the PbTiO₃/AgNbO₃ interface (substrate: NdAlO₃(001)) was studied in an ML model of a dielectric-dependent hybrid with spin–orbit coupling (remark: this method failed a lab check), where its conduction band offset Ec(AgNbO₃) − Ec(PbTiO₃) equals -0.53 eV.
the BiAlO₃/NaTaO₃ interface (substrate: SrTiO₃(001)) was studied in an ML model of a dielectric-dependent hybrid with spin–orbit coupling (remark: this method failed a lab check), where its conduction band offset Ec(NaTaO₃) − Ec(BiAlO₃) equals 0.85 eV.
the BaTi₀.₅Hf₀.₅O₃/Na₀.₅K₀.₅SbO₃ interface (substrate: LaSc₀.₅Lu₀.₅O₃(001)) was studied in an ML model of a dielectric-dependent hybrid with spin–orbit coupling (remark: this method failed a lab check), where its conduction band offset Ec(K₀.₅Na₀.₅SbO₃) − Ec(BaHf₀.₅Ti₀.₅O₃) equals -2.65 eV.
KTaO3/NaSbO3 on SrSnO3(001) was studied in an ML model of a dielectric-dependent hybrid with spin–orbit coupling (remark: this method failed a lab check), where its conduction band offset Ec(NaSbO₃) − Ec(KTaO₃) equals -1.34 eV.